Machine-learning estimates, not calculations

ML-estimated r2SCAN+rVV10 run on Fm-3m InTe(110) on P6/mmm ScB2(10-11) finished: separation work = 1.8 J/m²
ML-estimated r2SCAN+rVV10 run on Ni2B(110) on top of Rb2PtS2(011) (remark: this method failed a lab check: work of separation) finished: separation work = 1.3 J/m²
ML-estimated r2SCAN+rVV10 run on CoSi2(111) on top of fcc Co(111) finished: separation work = 4 J/m²
ML-estimated r2SCAN+rVV10 run on Co2Si(100) on top of In(110) finished: separation work = 3 J/m²
ML-estimated r2SCAN+rVV10 run on Ba2Nb5O9(001) on top of KZnF3(110) (remark: this method failed a lab check: work of separation) finished: separation work = 1 J/m²
ML-estimated r2SCAN+rVV10 run on LaGa2(10-11) on top of Bi2Te2Se(0001) (remark: this method failed a lab check: work of separation) finished: separation work = 0.7 J/m²
ML-estimated r2SCAN+rVV10 run on HfH2(112) on top of Ba3SnO(110) finished: separation work = 0.9 J/m²
ML-estimated r2SCAN+rVV10 run on Cr3Si(100) on top of CoSn2(110) finished: separation work = 3.1 J/m²
ML-estimated r2SCAN+rVV10 run on tetragonal YSi2(103) on top of TiSb2(101) finished: separation work = 1.4 J/m²
ML-estimated r2SCAN+rVV10 run on TiAl(101) on top of In2Ge2O7(010) (remark: this method failed a lab check: work of separation) finished: separation work = 2.3 J/m²
ML-estimated r2SCAN+rVV10 run on ZrN(100) on top of LaScO3(100) (remark: this method failed a lab check: work of separation) finished: separation work = 1.8 J/m²
ML-estimated r2SCAN+rVV10 run on Os(0001) on top of Ca4As2O(101) (remark: this method failed a lab check: work of separation) finished: separation work = 1.8 J/m²
ML-estimated r2SCAN+rVV10 run on Ca3WO6(10-1) on top of AgLaOS(001) finished: separation work = 0.7 J/m²
ML-estimated r2SCAN+rVV10 run on VH2(111) on top of Re(0001) finished: separation work = 4 J/m²
ML-estimated r2SCAN+rVV10 run on Mn5Ge3(10-10) on top of Th3P4(110) (remark: this method failed a lab check: work of separation) finished: separation work = 1.9 J/m²
ML-estimated r2SCAN+rVV10 run on ZrTe(11-20) on top of TaIr3(100) finished: separation work = 3.4 J/m²
ML-estimated r2SCAN+rVV10 run on Ba(110) on TiAl-terminated Ti3AlN(001) (remark: this method has passed no lab check, and failed one on pairs that react) finished: ideal work of separation (W_sep) = 1.4 J/m²
ML-estimated r2SCAN+rVV10 run on TiH2(101) on top of Ag2ZnSnS4(001) (remark: this method failed a lab check: work of separation) finished: separation work = 0.8 J/m²
ML-estimated r2SCAN+rVV10 run on Pnma NiSi(001) on P-6m2 ZrTe(10-11) finished: separation work = 2.7 J/m²
ML-estimated r2SCAN+rVV10 run on I4/mcm Nb5Si3(100) on Im-3m Ta(100) finished: separation work = 4.4 J/m²
ML-estimated r2SCAN+rVV10 run on P63mc GaN(10-10) on Immm Li2PdO2(001) finished: separation work = 0.9 J/m²
ML-estimated r2SCAN+rVV10 run on Sm(0001) on top of BaSiO3(001) (remark: this method failed a lab check: work of separation) finished: separation work = 0.9 J/m²
ML-estimated r2SCAN+rVV10 run on Pmmn Cu3Al(001) on Pm-3m Pd3Sn(111) finished: separation work = 2.9 J/m²
ML-estimated r2SCAN+rVV10 run on Fm-3m ScSe(100) on P4/nmm Ba2OTe(001) (remark: this method failed a lab check: work of separation) finished: separation work = 0.3 J/m²